* MnReSi4 in P21/m, (210) surface: ML-r²SCAN work function 4.65 eV
* RbHf7N8 in P3m1: ML-r²SCAN shear modulus 124 GPa
* Al(111) on CaO(110): ML-r²SCAN+rVV10 with HSE06 band edges electron barrier 1.26 eV
* crystalline TiYN$_{2}$/a-ZrO$_{2}$ interface: ML-r²SCAN (remark: a learned potential made the glass) unrelaxed work of separation 2.42 J/m²